Machine-learning estimates, not calculations

Formula; Space group; System; Theory; Remark; Result
bulk 2H-MoS2; -; nearest-neighbour configuration of C substituting for Mo and an interstitial O atom; surrogate HSE06; -; fixed-charge binding energy for C_Mo(-1) + O_i(0) → C_Mo–O_i(-1) 0.6 eV
monoclinic HfO2; -; S substituting for O in the first coordination shell of the Fe_i defect; ML-HSE06; -; pair binding energy (S_O(0) + Fe_i(0) → S_O–Fe_i(0)) 0.46 eV
monoclinic ZrO2; -; Li on Zr's site next to a vacancy of Zr; surrogate HSE06; -; pair binding energy for a Fermi level at the host's own trapped hole's level 0.67 eV
diamond cubic Si; Fd-3m; complex of a F_i interstitial and a Ni atom at an interstitial site; ML-HSE06; shallow levels aren't counted; +1/-1 level below the conduction band minimum 0.41 eV
zinc-blende SiGe; F-43m; B_Ge-Sc_Si pair, an ordered alloy; ML-predicted HSE06; -; binding energy (positive if they attract) (Fermi level at mid-gap) -0.04 eV
4H-SiC; -; Be_Si-Hf_Si pair; surrogate HSE06; -; neutral binding energy 0.35 eV
hexagonal La2O3; -; Te_O-Cl_i complex; ML-estimated HSE06; -; charge-neutral pair binding energy 0.56 eV
θ-Al2O3; -; P substituting for Al paired with Sn on the Al sublattice at nearest-neighbour distance; ML-HSE06; -; binding energy for all-neutral constituents 0.62 eV
InP; -; interstitial Mo carrying total charge 0, zinc-blende; ML-estimated r2SCAN; -; migration barrier 1.05 eV
zinc-blende AlAs; -; silicon on the aluminum site next to substitutional zirconium on the aluminum sublattice; surrogate HSE06; -; Fermi-level-dependent binding energy at mid-gap -0.26 eV
wurtzite GaN; -; substitutional Te on the N site with P occupying one N site as its nearest neighbour; ML-estimated HSE06; -; binding energy with pair and constituents neutral 0.05 eV
hafnon, HfSiO4; -; single Ag atom replacing Hf with Mg on the Hf sublattice as its nearest neighbour; ML-HSE06; shallow levels aren't counted; transition level above valence band (+1/0) 0.25 eV